Estimates, from a fitted model

Columns: ML-estimated volume per atom [Å^3]; ML-estimated hardness [GPa]; ML-estimated shear modulus [GPa]; ML-estimated Debye temperature [K]; ML-estimated melting point [K]
NbCd6P6Br3O22, 14.34 4.3 30.4 345 1300
Na2H8C6Se2O11, 10.87 1.6 11.1 303 490
AlGe (Fd-3m, #227), 20.4 4.5 37.1 339 850
RuH4C3N2Cl4, 15.58 1.6 6.4 204 430
YGePd, 19.11 5.2 54 302 1800
Tb2SiSe5, 24.0 3.2 29.0 235 1500
GeC4O8Br4, 19.55 1.9 7.2 191 440
Rb4Pb2I5Br3, 43.1 0.35 6.5 114 790